Estimates, from a fitted model

Columns: ML-estimated heat conductivity [W/m·K]; ML-estimated volume modulus [gigapascals]
Na3InO3 is 3.69 58
TlBi12Te16 is 0.94 36.5
Ag2CS3 is 0.429 31.5
Pb0.2Mo0.8O3 (Pnma, orthorhombic) is 2.06 46.1
ZnGaSnSb3 is 3.19 54
Mn0.42Cd0.58Te is 1.49 36.6
FeMnP0.79Si0.21 is 5.2 137
VAg3Se4 is 0.75 23.9
CsCl3 is 0.55 8.9
Rb3Y3Fe2W6S26 is 1.45 29.7
Sc4PbO8 (C2/m, monoclinic) is 4.39 169
Ga0.0428Si0.06B4.2372C0.66 is 39.6 198
Eu3InSb3 is 1.06 39.7
Cr2Si2Te7 is 1.38 32.7
LiGa2AgS4 is 1.86 59
BaAl2P2O7 is 2.64 60
Y2FeRu is 23.0 91
Cd2Sn is 37.8 45.9
Zr10CrSb4.95P0.05 (I4/mcm) is 2.93 111
LiTl3Te2 is 0.50 22.1
CeCo4Bi12 is 1.64 65
KYAs2WO10 is 2.35 66
SnMo3W3Se13 is 8.2 47.4
ZnAs0.5N0.5Cl3 is 0.74 15.3